| crystal | symmetry | method | remark | result |
|---|---|---|---|---|
| Bi (0001) on orthorhombic perovskite-structured YAlO3 (100) | - | ML-r²SCAN+rVV10 | this method failed a lab check | interface separation energy 0.42 J m-2 |
| Pb (111) on TiO2 (110) (rutile type) | - | ML-r²SCAN+rVV10 with HSE06 band edges | - | n-type barrier height 0.52 eV |
| Ag2SnGeS4 | Pmn21 | ML-DFT (r2SCAN) | - | hole effective mass mh* 0.87 m0 |
| Ca2LaYI2O12 | R3 | ML-DFT (r2SCAN) | - | static dielectric constant ε0 13.1 |